Estimates, from a fitted model

For each compound: ML-estimated formation enthalpy [eV/atom]; ML-estimated highest optical mode frequency [cm⁻¹]; ML-estimated bulk modulus K [gigapascals]; ML-estimated Debye temperature [K]
La5In3 is -0.52, 135, 44, 170
potassium zinc chloride KZnCl3 (space group Pnma, orthorhombic) is -1.8, 320, 18, 200
CsCAsO is -0.77, 1921, 14, 140
Li3Sb0.95Te0.05O4 is -2.1, 712, 90, 550
Ge2Bi2Se5 is -0.36, 206, 48, 190
nickel tungsten oxide NiW6O13 is -1.9, 807, 250, 430
gadolinium cobalt sulfide Gd2CoS4 is -1.8, 362, 79, 290
NaF2 is -1.9, 550, 31, 330
potassium beryllium fluoride KBeF3 is -3.4, 818, 27, 350
NH4Fe(SO4)2 is -1.2, 2874, 35, 390
praseodymium boride PrB13 (space group Fm-3c, cubic) is -0.29, 1118, 210, 1000
Tm-Be compound TmBe13 is -0.18, 877, 120, 890
praseodymium iron selenide PrFeSe3 is -1.3, 242, 66, 230
Fe2GaN (space group P63/mmc) is -0.26, 556, 160, 440
Ni-Pb compound NiPb is -0.04, 213, 100, 210
hafnium tin oxide HfSnO4 is -2.9, 777, 210, 500